Within ML-r2SCAN + SOC, the strontium zinc fluoride SrZn2F6 (C2/m) is found to have a valence spin splitting of 0.00 meV.
Ba7Mn(BO3)6 (R-3) was studied in ML-r2SCAN+U shifted to the HSE06 gap, where its refractive index at 589 nm (along c) equals 1.93.
Within ML-r2SCAN+rVV10, vanadium oxytrifluoride (Pc) (temperature: 300 K) is found to have a four phonon percent of heat carrying phonons scattering of 21.9.
FrKRbRhF6 (Fm-3m) was studied in ML-r2SCAN shifted to the HSE06 gap, where its efficiency of an ideal solar cell 0.5 μm thick by direct absorption equals 0.0 %.
Within ML-r2SCAN+U, Ba3NiSn2O9 (P-3m1) is found to have a volume of 13.6 Å³/atom.
InBH4 (P42/nmc) (at 300 K) was studied in ML-r²SCAN, where its median speed (heat carriers) equals 1.86 km/s.
Lu2AgO3(OLi) (P21/m) was studied in ML-r²SCAN, where its predicted least direct gap equals 3.21 eV.
Within ML-r2SCAN+U, the cobalt ruthenium bromide CoRuBr6 (P1) is found to have a predicted gap slope with log volume of 0.90 eV.
Li3AlSiO5 (Pna21) was studied in ML-r²SCAN, where its largest shear thickness coupling k2 equals 8.7 %.
Within ML-r²SCAN, Rb8Ag12P10O35 (C2/c) is found to have a reflectance below the gap of 0.071.
Within ML-r²SCAN, Mn6Rh5Al intermetallic (P4/mmm) is found to have a size of the spin polarisation at Fermi level of 0.9 %.
Within ML-r2SCAN+rVV10, the cesium dysprosium thallium chloride CsDy2Tl2Cl15 (P-1) (temperature: 300 K) is found to have a median lifetime (heat carriers) of 5.9 ps.